Specification: ML-estimated volume per atom of F6GaNaRb, 14.8 Å³